Approximate values from a learned model for materials that may not exist (not calculations)

Formula & Symmetry & System & Method & Remark & Result \\
\hline
R-3m KNdS2(0001) on Fm-3m CdF2(111) & - & - & ML-r²SCAN+rVV10 with HSE06 band edges & 4f levels left out & hole barrier from the film into the substrate 5.0 eV \\
Ba$_3$In$_2$O$_6$ (001) (I4/mmm) with a Rb$_2$Te (111) (Fm-3m) overlayer & - & - & ML-r²SCAN+rVV10 with HSE06 band edges & - & hole barrier from the film into the substrate 1.0 eV \\
Hg$_{0.5625}$Zn$_{0.3125}$Mg$_{0.125}$Se/InAs interface on GaSb(001) & - & - & ML-HSE06 with spin–orbit coupling & this method failed a lab check & hole barrier from the first layer into the second layer -0.4 eV \\
Ta2Nb4Ge6O27 & P21 & - & ML-DFT-r2SCAN & without LO-TO splitting & ω$_{max}$(Γ) 1009 cm^-1 \\
amorphous P0.9Er0.1O2.4 on Si & - & - & ML-r²SCAN with hybrid band edges & a learned potential made the glass; this method failed a lab check; 4f levels left out & ΔE$_c$ (insulator relative to the semiconductor) 3.9 eV \\
CaBi$_2$ZrS$_6$ & P2$_1$/m & - & ML-DFT-r2SCAN & - & shear modulus 22 GPa \\
Hg$_{0.4375}$Cd$_{0.5625}$Se$_{0.8125}$Te$_{0.1875}$/InAs interface on InAs(110) & - & - & ML-HSE06 with spin–orbit coupling & this method failed a lab check & hole barrier from the first layer into the second layer -0.2 eV \\
YRh$_2$/AlN (10-10) Schottky contact & - & - & ML-r²SCAN with HSE06 band edges & this method failed a lab check & barrier height Φ$_{Bn}$ 3.0 eV \\
Ca4Bi2O9 & P-4m2 & - & ML-r²SCAN+rVV10 & without LO-TO splitting & ω$_{max}$(Γ) 643 cm^-1 \\
amorphous Si28H32N24C16 at 2.713 g/cm³ & - & - & ML-DFT-r2SCAN & a learned potential made the glass & static dielectric constant 8 \\
Bi$_2$Se$_3$O$_{10}$ (11-1) (C2/c)/Ni$_2$In$_3$ (10-10) (P-3m1) stack & - & - & ML-r²SCAN+rVV10 & this method failed a lab check & W$_{sep}$ 1.0 J m-2 \\
MnPSe(100) surface & Pbca & from the bulk band edges & ML-DFT-r2SCAN & - & ionization energy 5.2 eV \\
crystalline Au$_3$Mo electrode on Al$_2$O$_3$ & - & - & ML-DFT-r2SCAN & a learned potential made the glass; this method failed a lab check & effective workfunction Φ$_{eff}$ 4.9 eV \\
EuTl$_3$Pb$_3$I$_{12}$ & P-1 & - & ML-r²SCAN+rVV10 & without LO-TO splitting & ω$_{max}$(Γ) 122 cm^-1 \\
Sr$_3$SiO(11-20) surface & R-3m & - & ML-DFT-r2SCAN & - & ionization energy 1.8 eV \\
BiPO$_4$ & I4$_1$/a & - & ML-DFT-r2SCAN & - & ε$_∞$ 4.5 \\